At the ML-r²SCAN level, TaMg$_6$B in P4/mmm shows a Drude plasma frequency of 3.96 eV.
According to ML-r2SCAN with hybrid band edges, a-Mg$_{0.9}$Si$_{0.1}$O$_{1.1}$ on top of 4H-SiC (remark: a learned potential made the glass; this method failed a lab check) has an electron injection barrier of 0.23 eV.
According to ML-r2SCAN+rVV10, Sr$_3$SSe$_2$ in P$\bar{3}$m1 (300 K) has an isotopically pure κ$_{ph}$ of 9.3 W/(m K).
According to an ML model of a dielectric-dependent hybrid+SOC, β-AlIn0.5Ga0.5O3/β-In0.25Ga1.75O3 on β-Al0.25Ga1.75O3(−201) (remark: this method failed a lab check) has an E$_v$(β-AlIn$_{0.5}$Ga$_{0.5}$O$_3$) - E$_v$(β-In$_{0.25}$Ga$_{1.75}$O$_3$) of 0.09 eV.
At the ML-HSE level, BaHg$_2$WO$_6$ in P$\bar{4}$c2 shows an optical permittivity ε$_{opt}$ of 4.21.
At the ML-r2SCAN+rVV10 with HSE06 band edges level, I41md NbAs(001) on P63/mmc WS2(0001) (remark: this method failed a lab check) shows an electron Schottky barrier of 0.64 eV.
At the ML-r2SCAN+rVV10 level, Rb$_8$Au$_2$Te$_5$Br$_2$Cl$_{28}$ in P$\bar{1}$ shows a shear modulus μ of 6.0 GPa.
According to ML-GGA-PBEsol, Na$_2$PdS in Cmcm has a predicted band gap of 0.00 eV.
At the ML-r²SCAN level, Al in dilute solid solution in Pd in Fm$\bar{3}$m shows a solution energy E$_{sol}$ (elemental solute reference) of -2.68 eV.
According to ML-r2SCAN+U, Mn$_2$MoAs$_3$O$_{11}$ in F$\bar{4}$3m has an incompressibility of 136 GPa.
According to ML-r2SCAN+U and HSE06, BaCaVFe2Cl6F6 in P1 has a static k value of 9.0.
At the ML-r2SCAN with HSE06 band edges level, the CaAu$_5$–germanium(111) interface (remark: this method failed a lab check) shows an electron Schottky barrier of 0.55 eV.
At the ML-r2SCAN on a learned potential's paths level, V$_\text{Cl}$ migration in Cl$_2$AsN in P$\bar{4}$m2 (ion charge: 3, path: the easiest) shows a migration barrier of 0.43 eV.
At the ML-r²SCAN level, a (010) slab of ordered In$_{0.5}$Al$_{1.5}$O$_3$ in Pbca shows an E$_{vac}$ − E$_{VBM}$ of 7.09 eV.
According to ML-r2SCAN+rVV10, Ga$_{0.43}$S$_{0.31}$Sn$_{0.15}$Te$_{0.11}$ glass (remark: a learned potential made the glass) has a density of 4.77 g/cm3.
According to ML-r2SCAN+rVV10, Ta$_2$CuTe$_6$ in C2/m has an incompressibility of 34.4 GPa.